Estimated by a model fitted to DFT

Calculations on Fm-3m ScSb(100) on Fm-3m Al(110) with ML-estimated r2SCAN+rVV10 yield an interfacial work of separation of 1.1 J m⁻².
Calculations on NbB(001) [Cmcm] deposited on TiSi(110) [Pnma] with ML-estimated r2SCAN+rVV10 yield an interfacial work of separation of 3.6 J m⁻².
Calculations on W2B(101) [I4/mcm] deposited on Ti2GaN(10-11) [P6_3/mmc] with ML-estimated r2SCAN+rVV10 yield an interfacial work of separation of 3.8 J m⁻².
With ML-estimated r2SCAN+rVV10, we obtain for Mo3Si(110) [Pm-3n] deposited on Ti2O(10-10) [P-3m1] an interfacial work of separation of 4.9 J m⁻².
Calculations on LaSn3(100) [Pm-3m] deposited on TiAl(001) [P4/mmm] with ML-estimated r2SCAN+rVV10 yield an interfacial work of separation of 3.2 J m⁻².
With ML-estimated r2SCAN+rVV10, we obtain for I4/mmm VNi3(001) on Pm-3m BaNbO3(110) an interfacial work of separation of 2.4 J m⁻².
With ML-estimated r2SCAN+rVV10, we obtain for Im-3m Mo(110) on F-43m CuI(110) (remark: this method failed a lab check: work of separation) an interfacial work of separation of 1.6 J m⁻².
Calculations on Zr(0001) [P6_3/mmc] deposited on RuAl(111) [Pm-3m] with ML-estimated r2SCAN+rVV10 yield an interfacial work of separation of 5.4 J m⁻².
With ML-estimated r2SCAN+rVV10, we obtain for LaRh2(100) [Fd-3m] deposited on Cu2CdSiTe4(001) [I-42m] (remark: this method failed a lab check: work of separation) an interfacial work of separation of 1.7 J m⁻².
With ML-estimated r2SCAN+rVV10, we obtain for ZrW2(110) [Fd-3m] deposited on Lu(0001) [P6_3/mmc] an interfacial work of separation of 3.8 J m⁻².
Calculations on TmIn3(111) [Pm-3m] deposited on TiSi(001) [Pnma] with ML-estimated r2SCAN+rVV10 yield an interfacial work of separation of 2 J m⁻².
With ML-estimated r2SCAN+rVV10, we obtain for Fd-3m LaRh2(100) on R-3m Sb2Te2Se(0001) (remark: this method failed a lab check: work of separation) an interfacial work of separation of 1.6 J m⁻².
Calculations on P-3m1 BaMg2Bi2(0001) on R-3m Bi2Se3(0001) with ML-estimated r2SCAN+rVV10 yield an interfacial work of separation of 0.4 J m⁻².
With ML-estimated r2SCAN+rVV10, we obtain for C(0001) [P6_3/mmc] deposited on GdTaO4(010) [P2/c] (remark: this method failed a lab check: work of separation) an interfacial work of separation of 0.3 J m⁻².
With ML-estimated r2SCAN+rVV10, we obtain for MoSi2(001) [I4/mmm] deposited on BaAgSb(10-12) [P6_3/mmc] (remark: this method failed a lab check: work of separation) an interfacial work of separation of 1.5 J m⁻².
Calculations on TmAu(100) [Pm-3m] deposited on Fe2B(001) [I4/mcm] with ML-estimated r2SCAN+rVV10 yield an interfacial work of separation of 4.2 J m⁻².